Estimated by a model fitted to DFT

compound & method & remark & work of separation [J/m^2] \\
\hline
YOF (0001) grown on Ca2PI (0001) & ML-estimated r2SCAN+rVV10 & - & 0.1 \\
TiRu (110) grown on PbS (110) & ML-estimated r2SCAN+rVV10 & this method failed a lab check: work of separation & 2.4 \\
P63/mmc Ti2InN(0001) on Fm-3m Ir(100) & ML-estimated r2SCAN+rVV10 & - & 7 \\
CoAl (110) on top of rock salt-structured KBr (001) & ML-estimated r2SCAN+rVV10 & this method failed a lab check: a work of adhesion's change between two substrates & 0.3 \\
NiSb (10-11) grown on Ag2F (01-11) & ML-estimated r2SCAN+rVV10 & - & 1.6 \\
LaCd (100) grown on Sb (0001) & ML-estimated r2SCAN+rVV10 & - & 1.6 \\
Pm-3m NdZn(110) on I41/amd GdVO4(110) & ML-estimated r2SCAN+rVV10 & this method failed a lab check: work of separation & 1.6 \\
Cu (110) grown on WSi2 (001) & ML-estimated r2SCAN+rVV10 & - & 3.3 \\
Pm-3m Ba3SnO(100) on R-3m SmSI(0001) & ML-estimated r2SCAN+rVV10 & this method failed a lab check: work of separation & 0.9 \\
LaCuO2 (01-12) grown on Cu3AsS4 (110) & ML-estimated r2SCAN+rVV10 & - & 0.6 \\
MnTe (10-12) grown on RuGa2 (010) & ML-estimated r2SCAN+rVV10 & - & 1.5 \\
Sc5Si3 (10-10) grown on CoAl (110) & ML-estimated r2SCAN+rVV10 & - & 3.7 \\
Pm-3m YbIn(110) on Fm-3m ThN(111) & ML-estimated r2SCAN+rVV10 & - & 2 \\
Ti3O (10-11) grown on Hf (10-10) & ML-estimated r2SCAN+rVV10 & - & 4 \\
Fm-3m NaBr(110) on Fm-3m PbS(110) & ML-estimated r2SCAN+rVV10 & - & 0.7 \\
P4/mmm TaRu(111) on I4/mmm MoSi2(110) & ML-estimated r2SCAN+rVV10 & - & 5.1 \\